Rough figures, taken from calculations and perturbed at random.

As for Ga on Si's site next to interstitial H in α-quartz SiO2 (P3221), the association energy (neutral defects, > 0 is attractive) with approximate HSE comes out at about 6.17 eV.
The association energy (neutral defects, > 0 is attractive) that approximate HSE assigns to Sn on Ga's site next to a vacancy of As in zinc-blende GaAs (F-43m) (remark: Sn_Ga–v_As can rearrange into a lower defect; v_As can rearrange into a lower defect) is 2.07 eV.
At the approximate HSE level, the association energy (neutral defects, > 0 is attractive) for a carbon substitutional on gallium next to an indium substitutional on gallium (C_Ga–In_Ga) in wurtzite GaN (No. 186) is about 0.5 eV.
Approximate HSE puts the association energy (neutral defects, > 0 is attractive) for Hf on Y's site next to interstitial H in cubic Y2O3 (Ia-3) at 3.67 eV.
